Estimated by a model fitted to DFT

{"compound": "P-6m2 WN(10-10) on P4/nmm CaHCl(001)", "method": "ML-predicted r2SCAN+rVV10", "remark": "this method failed a lab check: work of separation", "work of separation per unit area [J m-2]": 0.34}
{"compound": "strontium(111)/B-terminated aluminium diboride-type scandium diboride (0001) interface", "method": "ML-predicted r2SCAN+rVV10", "remark": "this method has passed no lab check, and failed one on pairs that react", "interface separation energy [J m-2]": 3.15}
{"compound": "LuMg(110) grown on ZrRu(100)", "method": "ML-predicted r2SCAN+rVV10", "work of separation per unit area [J m-2]": 4.51}
{"compound": "I4/mmm SrGa4(103) on P63/mmc Be(10-11)", "method": "ML-predicted r2SCAN+rVV10", "work of separation per unit area [J m-2]": 1.82}
{"compound": "tantalum arsenide (101) grown on sodium bromide (100)", "method": "ML-predicted r2SCAN+rVV10", "remark": "this method failed a lab check: work of separation", "work of separation per unit area [J m-2]": 0.3}
{"compound": "titanium ditelluride (0001) grown on titanium diantimonide (112)", "method": "ML-predicted r2SCAN+rVV10", "work of separation per unit area [J m-2]": 0.48}
{"compound": "rhodium(111) grown on lead bromide (001)", "method": "ML-predicted r2SCAN+rVV10", "remark": "this method failed a lab check: work of separation", "work of separation per unit area [J m-2]": 1}
{"compound": "sodium(100) grown on beryllium sulfide (100)", "method": "ML-predicted r2SCAN+rVV10", "remark": "this method failed a lab check: work of separation", "work of separation per unit area [J m-2]": 0.8}
{"compound": "lead iodide (0001) grown on lanthanum oxyfluoride (101)", "method": "ML-predicted r2SCAN+rVV10", "work of separation per unit area [J m-2]": 0.23}
{"compound": "Hf3Te2(001) grown on titanium monoxide (201)", "method": "ML-predicted r2SCAN+rVV10", "work of separation per unit area [J m-2]": 0.75}
{"compound": "Ti3Ge(110) grown on sodium arsenide (0001)", "method": "ML-predicted r2SCAN+rVV10", "remark": "this method failed a lab check: work of separation", "work of separation per unit area [J m-2]": 0.91}
{"compound": "tantalum nitride (11-20) (P-6m2) grown on neodymium hexaboride (111)", "method": "ML-predicted r2SCAN+rVV10", "work of separation per unit area [J m-2]": 3.09}